Machine-learning estimates, not calculations

Compound	Theory	Remark	Work of separation [J/m²]
PtGe2(101) on top of KCl(100)	surrogate r2SCAN+rVV10	this method failed a lab check: work of separation	0.46
Ti8C5(01-12) on top of LuNiSb(100)	surrogate r2SCAN+rVV10	this method failed a lab check: work of separation	2.42
Hf2Ge(112) on top of Co2AlSi2(0001)	surrogate r2SCAN+rVV10	-	3.25
Pm-3m HfRu(111) on Fm-3m Al(110)	surrogate r2SCAN+rVV10	-	4.67
TmIn3(100) on top of PdCoO2(0001)	surrogate r2SCAN+rVV10	-	4.27
polar orthorhombic ZrO2(100) on top of B(01-12)	surrogate r2SCAN+rVV10	-	2.88
RbYS2(10-11) on top of tetragonal BaTiO3(100)	surrogate r2SCAN+rVV10	-	0.65
P42/mnm TiO2(100) on F-43m ScNiSb(110)	surrogate r2SCAN+rVV10	-	1.24
Pm-3m LaPd3(100) on I4/mmm SrGa4(101)	surrogate r2SCAN+rVV10	-	3.13
TbMg(110) on top of Sr2SnS4(100)	surrogate r2SCAN+rVV10	this method failed a lab check: work of separation	1.43
La(111)/LaOCl(001) interface	surrogate r2SCAN+rVV10	this method failed a lab check: a work of adhesion's change between two substrates	0.63
cubic GeTe(100) on top of RbF(100)	surrogate r2SCAN+rVV10	-	0.22